Machine-learning estimates, not calculations

ML-predicted r2SCAN+rVV10 predicts that AcH2(111) covered by TaGe2(0001) has a W_sep of 2.05 J/m². ML-predicted r2SCAN+rVV10 gives NiSb2(010) covered by VRh3(100) a W_sep of 3.19 J/m². ML-predicted r2SCAN+rVV10 predicts that NbIr(101) covered by Ag(110) has a W_sep of 2.44 J/m². ML-predicted r2SCAN+rVV10 predicts that RuAl(110) covered by Y2C(0001) has a W_sep of 3.41 J/m². ML-predicted r2SCAN+rVV10 predicts that FeF2(101) covered by Mg(10-11) (remark: this method failed a lab check: work of separation) has a W_sep of 1.74 J/m². ML-predicted r2SCAN+rVV10 predicts that P63/mcm Ti5Si3(0001) on P-3m1 SnSe2(0001) (remark: this method failed a lab check: work of separation) has a W_sep of 3.55 J/m². ML-predicted r2SCAN+rVV10 predicts that cubic ZrO2(111) covered by ScRh3(110) (remark: this method failed a lab check: work of separation) has a W_sep of 1.68 J/m². ML-predicted r2SCAN+rVV10 predicts that Cr2O3(10-11) covered by Nb(100) (remark: this method failed a lab check: work of separation) has a W_sep of 3.39 J/m². ML-predicted r2SCAN+rVV10 gives BP(110) covered by RuSb2(010) a W_sep of 1.44 J/m². ML-predicted r2SCAN+rVV10 gives In(110) covered by WB(001) a W_sep of 1.87 J/m². ML-predicted r2SCAN+rVV10 gives NaH(100) covered by TiSi2(001) [Fddd] (remark: this method failed a lab check: work of separation) a W_sep of 0.79 J/m². ML-predicted r2SCAN+rVV10 predicts that Fm-3m Al(100) on P43212 Cu2S(101) (remark: this method failed a lab check: work of separation) has a W_sep of 1.66 J/m². ML-predicted r2SCAN+rVV10 predicts that Pnma LaScO3(001) on Fm-3m BaO(100) has a W_sep of 0.71 J/m². ML-predicted r2SCAN+rVV10 predicts that Pt(111) on B-ended Mo2B(001) (CuAl2 structure) (remark: this method has passed no lab check, and failed one on pairs that react) has a W_sep of 4.65 J/m². ML-predicted r2SCAN+rVV10 gives Si(110) covered by PtGe2(101) (remark: this method failed a lab check: work of separation) a W_sep of 2.35 J/m². ML-predicted r2SCAN+rVV10 gives ScGe2(001) covered by Ir2Si(100) a W_sep of 4.33 J/m². ML-predicted r2SCAN+rVV10 gives P6222 TaGe2(10-11) on P-6m2 WC(10-10) a W_sep of 2.94 J/m². ML-predicted r2SCAN+rVV10 predicts that AlP(111)B covered by K(111) (remark: this method failed a lab check: work of separation) has a W_sep of 1.29 J/m². ML-predicted r2SCAN+rVV10 predicts that Zr5Te4(100) covered by Nb3Sn(100) has a W_sep of 2.1 J/m². ML-predicted r2SCAN+rVV10 predicts that Pm-3m LaMg(100) on Im-3m Ta(110) has a W_sep of 2.49 J/m². ML-predicted r2SCAN+rVV10 gives NaI(100) covered by CoGa3(001) (remark: this method failed a lab check: work of separation) a W_sep of 0.59 J/m². ML-predicted r2SCAN+rVV10 gives AlF3(10-11) covered by GaAsO4(0001) a W_sep of 1.57 J/m². ML-predicted r2SCAN+rVV10 gives W2B(211) covered by CoGe2(111) a W_sep of 3.52 J/m². ML-predicted r2SCAN+rVV10 predicts that Pm-3m VTc(100) on P63/mmc Ti2AlC(0001) has a W_sep of 4.94 J/m². ML-predicted r2SCAN+rVV10 gives AlGaAs2(112) [zincblende (110)] covered by Ba3V2O8(01-12) a W_sep of 1.09 J/m². ML-predicted r2SCAN+rVV10 predicts that BaSb2O6(10-12) covered by ZrTe(10-10) (remark: this method failed a lab check: work of separation) has a W_sep of 0.68 J/m². ML-predicted r2SCAN+rVV10 gives Ti(0001) in contact with brookite-type TiO2(001) (remark: this method failed a lab check: a work of adhesion's change between two substrates) a W_sep of 3.55 J/m². ML-predicted r2SCAN+rVV10 predicts that C2/m TiO(201) on P42/nmc HfO2(001) (remark: this method failed a lab check: work of separation) has a W_sep of 1.82 J/m². ML-predicted r2SCAN+rVV10 predicts that Fd-3m Bi2Sn2O7(110) on Fd-3m C(110) has a W_sep of 1.74 J/m². ML-predicted r2SCAN+rVV10 gives Hf(10-11) covered by Zr3Te(101) a W_sep of 2.93 J/m². ML-predicted r2SCAN+rVV10 gives Cmcm ScGe2(021) on R-3m RbLaSe2(0001) (remark: this method failed a lab check: work of separation) a W_sep of 0.32 J/m². ML-predicted r2SCAN+rVV10 predicts that Pnma Co2Si(101) on Pm-3m MgAg(110) has a W_sep of 2.8 J/m².